{"compound": "Rh (111)/LaAlO3 (10−14) interface", "method": "ML-r²SCAN+rVV10 with HSE06 band edges", "electron Schottky barrier [eV]": 2.04}
{"compound": "C6H13ClN2", "space_group": "Cmc21, No. 36", "method": "ML-r²SCAN+rVV10", "E_f [eV per atom]": -0.23}